Estimated by a model fitted to DFT

| compound | symmetry | case | functional | remark | result |
|---|---|---|---|---|---|
| 4H-SiC | P63mc | nearest-neighbour pair of Be occupying one Si site and substitutional Sb on the C site | ML-estimated HSE06 | - | binding energy of the complex formed via Be_Si(0) + Sb_C(+1) → Be_Si–Sb_C(+1) 2.77 eV |
| baddeleyite-type HfO2 | - | complex of Sn at a site normally held by Hf and substitutional As on the O site at nearest-neighbour separation | surrogate HSE06 | shallow levels aren't counted | ε(+5/+3) referenced to the valence band edge 1.63 eV |